We note that Ca₂As₄Mn₀.₄Ni₀.₆O₁₄ has an ML-estimated band gap of 3.10 electron volts.